# ML estimates for materials that may not exist

[ML-r²SCAN] trigonal Ba2SF2 in P-3m1: ΔHf = -3.5 eV per atom
[ML-r²SCAN] hexagonal Zr3Mn8V3Fe4 in P6322: ΔHf = 0.0 eV per atom